monolayer PtSe2 on Tl(10-10) | ML-r2SCAN+rVV10 | ideal work of separation (unrelaxed): 0.53 J/m²
monolayer HfSe2 on HfN(100) | ML-r2SCAN+rVV10 | ideal work of separation (unrelaxed): 1.63 J/m²